| crystal | symmetry | theory | maximum plasma frequency [eV] |
|---|---|---|---|
| BaNb2Pt | P4/mmm | ML-r²SCAN | 4.4 |
| ScO2Ni4Si4 | Immm | ML-r²SCAN | 3.7 |
| MgCu5Ga2 | P4/mmm | ML-r²SCAN | 8.2 |
| WPdSi3 | I4mm | ML-r²SCAN | 3.2 |
| Sc5Ni4Rh | P4/mmm | ML-r²SCAN | 5.7 |
| YGaSn | Cmcm | ML-r²SCAN | 5.7 |
| RhFeMo2 | P4mm | ML-r²SCAN | 5.2 |
| Ca4YCu5 | P4/mmm | ML-r²SCAN | 5.5 |
| Zr28C24NO7 | R-3m | ML-r²SCAN | 2.9 |
| Ba4SrIn | P4/mmm | ML-r²SCAN | 2.2 |
| Ba2PdAu3Al4 | P-4m2 | ML-r²SCAN | 4.6 |
| LaNiRhSnCu | P4/nmm | ML-r²SCAN | 3.9 |
| Sr2La5YSc | P-31m | ML-r²SCAN | 2.3 |
| YbPt4Si2 | P42/mnm | ML-r²SCAN | 3.8 |
| Pd5Pt6Zn | Cmmm | ML-r²SCAN | 5.5 |
| HfAuPt2 | P4/mmm | ML-r²SCAN | 5.7 |
| Sc3Ga2Al | P4/mmm | ML-r²SCAN | 3.7 |
| Sr4In2Al3 | C2/m | ML-r²SCAN | 3.1 |
| Sc3Mg4Cu2 | C2/m | ML-r²SCAN | 3.8 |
| Pd3In | Cmcm | ML-r²SCAN | 5.9 |
| ScIr4Al3 | P4/mmm | ML-r²SCAN | 3.6 |
| Ba7La14Zr4Mn9In5 | Pmmn | ML-r²SCAN | 1.6 |
| Au2ZnGa2 | P-3m1 | ML-r²SCAN | 6.7 |
| Y8Hf | I4/mmm | ML-r²SCAN | 2.5 |